formula & functional & remark & ΔE_form [eV per atom] \\
\hline
amorphous H52Ba30Y18 oxynitride with 43% N & ML-r²SCAN+rVV10 & a learned potential made the glass & -2.0 \\
amorphous In48Hf34Ga18 oxide & ML-r²SCAN+rVV10 & a learned potential made the glass & -2.5 \\
non-crystalline Si₃₂Se₁₉Te₄₉ & ML-r²SCAN+rVV10 & a learned potential made the glass & -0.1 \\
non-crystalline Sn₄Se₉₆ & ML-r²SCAN+rVV10 & a learned potential made the glass & 0.1 \\
non-crystalline Sb₄₈Ga₆Te₄₆ & ML-r²SCAN+rVV10 & a learned potential made the glass & 0.0 \\
amorphous Ge14Se59Te27 & ML-r²SCAN+rVV10 & a learned potential made the glass & 0.0 \\
amorphous Fe61Co20B11C8 & ML-r²SCAN & a learned potential made the glass & 0.1 \\
non-crystalline 96.9ZrO₂-3.1Y₂O₃ (mol%) & ML-r²SCAN+rVV10 & a learned potential made the glass & -3.7 \\
amorphous S71Zn22W7 oxide & ML-r²SCAN+rVV10 & a learned potential made the glass & -1.8 \\
non-crystalline In₀.₆₅Si₀.₃₅O₀.₉₈₂N₀.₄₆₂ & ML-r²SCAN+rVV10 & a learned potential made the glass & -1.7 \\
amorphous P37Se39S24 & ML-r²SCAN+rVV10 & a learned potential made the glass & 0.0 \\
amorphous Ge14P15Te64S7 & ML-r²SCAN+rVV10 & a learned potential made the glass & 0.1 \\
non-crystalline 93B₂O₃-7Al₂O₃ (mol%) & ML-r²SCAN+rVV10 & a learned potential made the glass & -2.6 \\
non-crystalline 74.6TeO₂-17.3HfO₂-4.9La₂O₃-3.2P₂O₅ (mol%) & ML-r²SCAN+rVV10 & a learned potential made the glass & -1.8 \\
amorphous C63Si32H5 at 2.661 g/cm³ & ML-r²SCAN+rVV10 & a learned potential made the glass & 0.4 \\
non-crystalline 55.6HfO₂-26SiO₂-9.5Lu₂O₃-8.9Al₂O₃ (mol%) & ML-r²SCAN+rVV10 & a learned potential made the glass & -3.5 \\
non-crystalline B₄₁H₄₃Ni₉N₇ (density 1.851 g/cm³) & ML-r²SCAN+rVV10 & a learned potential made the glass & -0.1 \\
non-crystalline 47.1Ta₂O₅-41.2TiO₂-11.8GeO₂ (mol%) & ML-r²SCAN+rVV10 & a learned potential made the glass & -3.0 \\
amorphous Si62Co17B12Ta9 & ML-r²SCAN & a learned potential made the glass & 0.1 \\
amorphous Ge34Te22Se44 & ML-r²SCAN+rVV10 & a learned potential made the glass & -0.1 \\
amorphous B53Al47 oxynitride with 30% N & ML-r²SCAN+rVV10 & a learned potential made the glass & -2.3 \\
amorphous As58Ca42 oxynitride with 50% N & ML-r²SCAN+rVV10 & a learned potential made the glass & -1.5 \\
non-crystalline Si₀.₇₈Ca₀.₁₅Al₀.₀₇O₀.₉₀₇N₀.₆₀₅ & ML-r²SCAN+rVV10 & a learned potential made the glass & -2.2 \\
amorphous Hf46Ta30Zr24 oxide & ML-r²SCAN+rVV10 & a learned potential made the glass & -3.5 \\
non-crystalline 73HfO₂-16ZrO₂-11SiO₂ (mol%) & ML-r²SCAN+rVV10 & a learned potential made the glass & -3.6 \\
non-crystalline Sb₄₀Ge₂₃P₂₂Te₁₅ & ML-r²SCAN+rVV10 & a learned potential made the glass & 0.1 \\
amorphous Hf90Fe10 oxide & ML-r²SCAN+rVV10 & a learned potential made the glass & -3.6 \\
non-crystalline 81SnO₂-11WO₃-8TiO₂ (mol%) & ML-r²SCAN+rVV10 & a learned potential made the glass & -1.9 \\
amorphous Al95Nb5 oxide & ML-r²SCAN+rVV10 & a learned potential made the glass & -3.2 \\
amorphous Hf74Y26 oxynitride with 30% N & ML-r²SCAN+rVV10 & a learned potential made the glass & -3.1 \\
non-crystalline Si₀.₇₈Al₀.₂₂O₀.₇₅₆N₀.₇₅₆ & ML-r²SCAN+rVV10 & a learned potential made the glass & -2.0 \\
amorphous Hf77B23 oxide & ML-r²SCAN+rVV10 & a learned potential made the glass & -3.5 \\